Rough figures, taken from calculations and perturbed at random

{"formula": "silicon-I", "case": "Sb–H defect pair (Sb_Si–H_i)", "xc": "approximate DFT-HSE06", "binding energy E_b (Sb_Si^1+ + H_i^1- → (Sb_Si–H_i)^0, energy cost of separating the pair) [eV]": 1.23}
{"formula": "monoclinic hafnia", "sg": "#14", "case": "F–vacancy defect pair (F_O–V_Hf)", "xc": "approximate DFT-HSE06", "remark": "the host may rearrange around F_O–v_Hf(+1); the host may rearrange around v_Hf(0)", "binding energy E_b (F_O^1+ + V_Hf^0 → (F_O–V_Hf)^1+, energy cost of separating the pair) [eV]": 0.32}
{"formula": "InGaZnO4 (IGZO)", "sg": "#10", "case": "F–Sn defect pair (F_O–Sn_Ga), compositionally ordered alloy", "xc": "approximate DFT-HSE06", "binding energy E_b (neutral defects, energy cost of separating the pair) [eV]": -0.75}
{"formula": "zinc-blende SiGe", "sg": "F-43m", "case": "B on Ge's site next to interstitial F, an ordered alloy", "xc": "approximate DFT-HSE06", "remark": "B_Ge–F_i(0) can rearrange into a lower defect; B_Ge–F_i can rearrange into a lower defect", "(0/2-) defect level above the top of the valence band [eV]": 1.35}
{"formula": "InGaAs2", "sg": "P-4m2", "case": "Cl migration by the interstitial mechanism, ordered zinc-blende, charge -1", "xc": "approximate DFT-r2SCAN", "remark": "The lowest form's or the saddle's largest moves, in the smaller cell and then in HSE06, add up to over 0.8 Å, so HSE06's value is less sure", "E_m in the (0 0 1) plane [eV]": 0.49}
{"formula": "α-Al2O3", "sg": "R-3c", "case": "Si on Al's site next to Zn on Al's site", "xc": "approximate DFT-HSE06", "binding energy E_b (Si_Al^1+ + Zn_Al^0 → (Si_Al–Zn_Al)^1+, energy cost of separating the pair) [eV]": -0.3}
{"formula": "monoclinic zirconium dioxide", "case": "migration of the As interstitial, net charge +5", "xc": "approximate DFT-r2SCAN", "migration energy (E_m) parallel to [1 0 1] [eV]": 2.61}
{"formula": "HfZrO4", "sg": "Pc", "case": "Sr on Hf's site next to Ta on Hf's site, an ordered alloy", "xc": "approximate DFT-HSE06", "remark": "Sr_Hf–Ta_Hf(-6) can rearrange into a lower defect; some electrons of Sr_Hf–Ta_Hf(-6) may be the host's own; Sr_Hf–Ta_Hf(-6) may not be converged; some electrons of Ta_Hf(-4) may be the host's own", "binding energy E_b (Sr_Hf^2- + Ta_Hf^4- → (Sr_Hf–Ta_Hf)^6-, energy cost of separating the pair) [eV]": -0.88}
{"formula": "wurtzite GaN", "sg": "P63mc", "case": "Sc on Ga's site next to a vacancy of N", "xc": "approximate DFT-HSE06", "binding energy E_b (Sc_Ga^0 + V_N^1+ → (Sc_Ga–V_N)^1+, energy cost of separating the pair) [eV]": 0.21}
{"formula": "zinc-blende ZnTe", "case": "migration of the Ca interstitial, doubly positive", "xc": "approximate DFT-HSE06", "E_m (3D) [eV]": 0.92}
{"formula": "cubic scandia", "case": "Al–vacancy defect pair (Al_Sc–V_Sc)", "xc": "approximate DFT-HSE06", "(0/3-) defect level above the top of the valence band [eV]": 2.14}
{"formula": "4H-silicon carbide", "sg": "#186", "case": "Mg–Si defect pair (Mg_Si–Si_C)", "xc": "approximate DFT-HSE06", "remark": "Mg_Si–Si_C(+4) may not be converged", "binding energy E_b (Mg_Si^1+ + Si_C^1+ + 2 h⁺ → (Mg_Si–Si_C)^4+, energy cost of separating the pair) [eV]": 5.12}
{"formula": "cubic gallium arsenide", "case": "Ga–O defect pair (Ga_As–O_As)", "xc": "approximate DFT-HSE06", "binding energy E_b (neutral defects, energy cost of separating the pair) [eV]": 1.64}
{"formula": "hafnon (hafnium silicate)", "case": "F–N defect pair (F_O–N_O)", "xc": "approximate DFT-HSE06", "binding energy E_b (Fermi level in the middle of the gap, energy cost of separating the pair) [eV]": 0.76}
{"formula": "In2O3", "sg": "Ia-3", "case": "F migration by the vacancy mechanism, bixbyite, on O's site, paired with a vacancy of O, charge +3", "xc": "approximate DFT-HSE06", "remark": "The guest and the vacancy have formal charges of one sign, so they may repel, and be kept together only by the definition", "E_m (3D) [eV]": 0.62}
{"formula": "2H-molybdenum disulphide", "sg": "#194", "case": "W–vacancy defect pair (W_Mo–V_Mo)", "xc": "approximate DFT-HSE06", "binding energy E_b (W_Mo^0 + V_Mo^1- → (W_Mo–V_Mo)^1-, energy cost of separating the pair) [eV]": -0.19}
{"formula": "bixbyite yttria", "case": "migration of the Hf interstitial, net charge +4", "xc": "approximate DFT-HSE06", "remark": "r2SCAN's barrier changed by -0.49 eV from the smaller supercell to the larger, so it may not be converged in the cell's size; In r2SCAN a form with the displaced host atom further from the guest, or the host further rearranged, lies up to 0.4 eV below the lowest compact form", "E_m (3D) [eV]": 1.69}
{"formula": "zinc-blende ZnS", "case": "migration of the W interstitial, net charge 0", "xc": "approximate DFT-HSE06", "remark": "The program warned of excitonic_instability at the lowest form or on the highest hop, so an electronic state may not be the lowest; At the highest saddle the closed shell isn't the lowest electronic state; If the spin changes on the way, to 4 unpaired electrons, the barrier in r2SCAN could be as low as 0.61 eV; If the spin changes on the way, to 4 unpaired electrons, the barrier in HSE06 could be as low as 0.64 eV; If the spin changes on the way, to 2 unpaired electrons, the barrier in r2SCAN in the smaller cell could be as low as 0.98 eV", "E_m (3D) [eV]": 1.74}
{"formula": "WS2", "sg": "P63/mmc", "case": "Cr migration by the interstitial mechanism, bulk 2H, charge +1, unpaired electrons: 5", "xc": "approximate DFT-HSE06", "E_m in the (0 0 1) plane [eV]": 0.35}
{"formula": "wurtzite zinc oxide", "case": "diffusion of the In_Zn-V_Zn complex, singly negative", "xc": "approximate DFT-r2SCAN", "E_m in the (0 0 1) plane [eV]": 1.1}
{"formula": "α-quartz germania", "case": "P–vacancy defect pair (P_Ge–V_O)", "xc": "approximate DFT-HSE06", "remark": "P_Ge–v_O(0) is lower with its parts further apart", "binding energy E_b (neutral defects, energy cost of separating the pair) [eV]": -0.5}
{"formula": "cubic boron nitride", "case": "O–Si defect pair (O_N–Si_B)", "xc": "approximate DFT-HSE06", "(2+/0) defect level above the top of the valence band [eV]": 4.04}
{"formula": "AlN", "sg": "P63mc", "case": "Ga migration by the interstitial mechanism, wurtzite, charge +1", "xc": "approximate DFT-HSE06", "E_m in the (0 0 1) plane [eV]": 0.18}
{"formula": "cubic boron arsenide", "case": "vacancy–H defect pair (V_B–H_i)", "xc": "approximate DFT-HSE06", "binding energy E_b (V_B^0 + H_i^0 → (V_B–H_i)^0, energy cost of separating the pair) [eV]": 2.16}
{"formula": "β-gallium(III) oxide", "sg": "#12", "case": "Zn–H defect pair (Zn_Ga–H_i)", "xc": "approximate DFT-HSE06", "(1+/0) defect level below the bottom of the conduction band [eV]": 3.15}
{"formula": "cubic calcium fluoride", "case": "vacancy–vacancy defect pair (V_F–V_F)", "xc": "approximate DFT-HSE06", "remark": "at or just beyond a band edge in HSE06", "(1-/2-) defect level above the top of the valence band [eV]": 9.25}
{"formula": "Cu", "sg": "Fm-3m", "case": "Ta migration by the vacancy mechanism, fcc, on Cu's site, paired with a vacancy of Cu", "xc": "approximate DFT-r2SCAN", "E_m (3D) [eV]": 0.41}
{"formula": "MgO (magnesium oxide)", "sg": "#225", "case": "F–Ga defect pair (F_O–Ga_Mg)", "xc": "approximate DFT-HSE06", "binding energy E_b (neutral defects, energy cost of separating the pair) [eV]": 2.42}
{"formula": "BeO", "sg": "P63mc", "case": "N migration by the interstitial mechanism, wurtzite, charge -3", "xc": "approximate DFT-HSE06", "E_m (3D) [eV]": 2.47}
{"formula": "α-quartz silica", "case": "migration of the B interstitial, singly negative", "xc": "approximate DFT-HSE06", "remark": "The r2SCAN search in the smaller supercell gave a path whose top lies 0.4 eV above this path's highest saddle in that same cell", "E_m (3D) [eV]": 2.52}
{"formula": "tetragonal tin monoxide", "case": "F–N defect pair (F_O–N_O)", "xc": "approximate DFT-HSE06", "binding energy E_b (Fermi level at the conduction band minimum, energy cost of separating the pair) [eV]": 0.26}
{"formula": "hexagonal La2O3", "sg": "P-3m1", "case": "Si on La's site next to a vacancy of O", "xc": "approximate DFT-HSE06", "binding energy E_b (Fermi level in the middle of the gap, energy cost of separating the pair) [eV]": 0.64}